Rough figures, taken from calculations and perturbed at random

Task: estimate the approximate r2SCAN result for the 0 state of Co atom at an interstitial site in HfO2 (Pca21) (polar orthorhombic, unpaired electrons: 1).
Answer: migration energy (along [0 0 1]) 1.19 eV